Approximate values from a learned model for real and hypothetical materials.

1. orthorhombic DyMgIr (Pnma, orthorhombic): ML-r2SCAN plasma frequency 3.51 eV
2. Ti6Nb3Fe2Rh11 (Fmmm): ML-r2SCAN plasma frequency 3.26 eV
3. Cr3Ge3Rh4Au2 (I4): ML-r2SCAN plasma frequency 2.40 eV
4. Mg2Zn4Al3 (Cmce): ML-r2SCAN plasma frequency 5.77 eV
5. tetragonal MgAg₂InSe₄ (I4̄2m, tetragonal): ML-r2SCAN+rVV10 plasma frequency 2.04 eV
6. tetragonal Sc₂TiAl (P4/mmm, tetragonal): ML-r2SCAN plasma frequency 2.40 eV
7. rhombohedral YAu₂Zn₃ (R3m, rhombohedral): ML-r2SCAN plasma frequency 4.72 eV
8. hexagonal Ag₂ZnCoS₃ (P6₃/mmc, hexagonal): ML-r2SCAN+rVV10 plasma frequency 1.39 eV
9. rhombohedral ScRh₃Si₄ (R3, rhombohedral): ML-r2SCAN plasma frequency 1.53 eV
10. Y2Ga4Fe2Pd13Au (P1): ML-r2SCAN plasma frequency 2.88 eV
11. rhombohedral LaMgPt₄In₂ (R3̄m, rhombohedral): ML-r2SCAN plasma frequency 4.85 eV
12. tetragonal Au₅Ni₂As (I4/mcm, tetragonal): ML-r2SCAN plasma frequency 4.14 eV